Surrogate-model predictions

With estimated HSE, we obtain for Sc_Hf–Ni_i in monoclinic HfO2 (remark: shallow levels aren't counted) a transition level above valence band (0/-1) of 3.58 eV. Calculations on Fe_i–Na_i in diamond cubic Si with surrogate HSE (remark: shallow levels aren't counted) yield a transition level above valence band (+2/+1) of 0.33 eV. With ML-predicted HSE, we obtain for Na_Ga–Sn_Ga in beta-Ga2O3 [C2/m, monoclinic] (remark: shallow levels aren't counted) a transition level above valence band (+2/+1) of 0.38 eV. With estimated HSE, we obtain for Zr on Sc's site next to interstitial C in cubic Sc2O3 [Ia-3] (remark: shallow levels aren't counted) a transition level above valence band (0/-1) of 3.6 eV.